ML estimates for materials that may not exist (not simulated directly):

Sr3As2F (C2/c)
functional: ML-r²SCAN
average electron effective mass: 1.4 mₑ

Bi₂MnCdO₆ (P2₁, monoclinic)
functional: ML-r2SCAN+U
average electron effective mass: 1.4 mₑ